Estimated by a model fitted to DFT

- Pnma GeS(100) on R-3m RbTbSe2(10-14): estimated r²SCAN+rVV10 W<sub>sep</sub> 0.4 J/m²